Machine-learning estimates, not calculations

{"compound": "monoclinic HfO2", "system": "Nb_Hf-Li_i complex", "method": "ML-HSE06", "Fermi-level-dependent binding energy at the host's own trapped hole's level [eV]": -0.09}
{"compound": "wurtzite GaN", "system": "complex of a Zr atom occupying a Ga site and an extra, interstitial F atom", "method": "ML-HSE06", "remark": "shallow levels aren't counted", "+1/0 ionization level above the VBM [eV]": 0.24}